ML estimates for possibly hypothetical materials (not first-principles results)

tetragonal LaZn2TaN4(102) surface in I-42m by ML-r²SCAN+rVV10 → ionisation energy 3.89 eV
orthorhombic Ba5Ca2DyTaO11(101) surface in Fmm2, from the bulk band edges by ML-r2SCAN (remark: 4f levels left out) → ionisation energy 3.91 eV
Pnma PtSi(011) on Fm-3m CrN(100) by ML-r²SCAN+rVV10 with HSE06 band edges (remark: this method failed a lab check) → electron barrier height 0.39 eV
rock-salt KF(100) covered by orthorhombic CaTiO3(010) by ML-r²SCAN+rVV10 with HSE06 band edges → barrier height for holes going from CaTiO3 to KF 3.06 eV
orthorhombic Ca2Ac2O5 in Ima2, vacant O site, optimal growth conditions for forming the defect by ML-r²SCAN with HSE06 band edges (remark: further charges may be stable) → defect formation energy with EF halfway between the VBM and CBM -1.31 eV
YScO3/CaZr0.5Ti0.5O3 on PbHf0.75Sn0.25O3(001) by an ML model of a dielectric-dependent hybrid+SOC (remark: this method failed a lab check) → barrier height for holes going from YScO3 to CaZr0.5Ti0.5O3 0.24 eV
tetragonal Al2ZnBTe4S in I-4 by ML-r²SCAN+rVV10 → G 23.4 GPa
amorphous Zn–Hf–Ga–O (22.4 at.% Zn, 11.4 at.% Hf, 8.4 at.% Ga and 57.8 at.% O) by ML-r²SCAN+rVV10 (remark: a learned potential made the glass) → elastic modulus 107 GPa
cubic Mn15Ru in Pm-3m by ML-r2SCAN → B0 85 GPa
amorphous FeYB (atomic ratio Fe:Y:B = 60:24:16) by ML-r2SCAN (remark: a learned potential made the glass; the modulus is about 15% above a fully relaxed glass's) → elastic modulus 89 GPa
triclinic Gd2YLuAg2S4O4 in P-1 by ML-r2SCAN → average lattice thermal conductivity κL at 300 K without isotope scattering (Boltzmann transport equation, r2SCAN) 2.06 W/m-K
monoclinic C5H7BClNO2 in Pc by ML-r²SCAN+U → hole effective mass mh* 6.5 m_0
two-layer As2S2Se slab by ML-r²SCAN+rVV10 (remark: this method failed a lab check) → separation energy per unit area 0.298 J m⁻²
MoSi2(110)/1L-GaSe junction by ML-r²SCAN+rVV10 with HSE06 band edges (remark: this method failed a lab check) → electron barrier height 0.62 eV
tetragonal Eu2ZnO2BrF in I4mm by ML-r2SCAN → ΔHf -2.72 eV atom⁻¹
tetragonal AgHg2AlSe4 in I-42m by ML-r2SCAN → direction-averaged coefficient of linear thermal expansion (CLTE) at 300 K 5.3 ppm/K